Estimated by a model fitted to DFT

Q: What does ML-estimated HSE06 give for the first-neighbour pair formed by a single O vacancy and the As_Hf substitutional defect in monoclinic HfO2?
A: The neutral-state association energy is 2.53 eV.

Q: What does estimated HSE06 give for Na on In's site next to a vacancy of O in bixbyite In2O3?
A: The complex binding energy with E_F at mid-gap is 2.06 eV.

Q: What does ML-HSE06 give for I on Te moving with a neighbouring V_Te carrying total charge -1 in ZnTe (zinc-blende)?
A: The kinetic barrier to long-range diffusion is 2.3 eV.

Q: What does ML-predicted HSE06 give for a nearest-neighbor pair of a Fe interstitial and F in place of one N atom in BN (F-43m)?
A: The binding energy (positive if they attract) (F_N(+2) + Fe_i(+1) → F_N–Fe_i(+3)) is -1.53 eV.

Q: What does ML-HSE06 give for Sn in place of one Ga atom beside a P atom occupying a N site in wurtzite GaN?
A: The energy released by the reaction P_N(0) + Sn_Ga(+1) → P_N–Sn_Ga(+1) is -0.06 eV.

Task: estimate the estimated HSE06 result for the Be_Si-O_i pair in α-quartz SiO2.
Answer: stabilization energy of the pair in Be_Si(0) + O_i(0) → Be_Si–O_i(0) 2.77 eV

Q: What does surrogate HSE06 give for In on the Si sublattice in the first coordination shell of Re on the Si sublattice in sinoite (Si2N2O)?
A: The binding energy of the complex formed via In_Si(0) + Re_Si(+2) → In_Si–Re_Si(+2) is 1.44 eV.

Q: What does ML-HSE06 give for the 1NN complex of Cd substituting for Sn with one Cu atom in an interstitial position in tetragonal rutile SnO2 (remark: shallow levels aren't counted)?
A: The (+1/0) level measured from the valence band maximum is 1.1 eV.

Task: estimate the ML-predicted HSE06 result for a K_i interstitial paired with an O interstitial in α-Al2O3 (remark: shallow levels aren't counted).
Answer: (+2/+1) level measured from the valence band maximum 0.77 eV

Task: estimate the ML-HSE06 result for a complex of interstitial N and Ni at an interstitial site at nearest-neighbour separation in diamond cubic Si.
Answer: binding energy when E_F lies at the valence band's top 0.76 eV

Task: estimate the ML-estimated HSE06 result for an extra Mn atom between lattice sites and the O interstitial on neighbouring sites in wurtzite AlN.
Answer: reaction energy gain for Mn_i(+1) + O_i(0) → Mn_i–O_i(+1) 1.52 eV

Task: estimate the ML-estimated HSE06 result for titanium at a gallium site beside aluminum at a gallium site in zinc-blende GaSb (F-43m).
Answer: binding energy of the +1 complex -0.01 eV